Machine-learning estimates for possibly hypothetical materials (not calculations).

Compound, Space group, Method, ΔE_ads(CO) at the r²SCAN level [eV]
MoRh3 (11-1) surface, #15, ML-r²SCAN, -2.31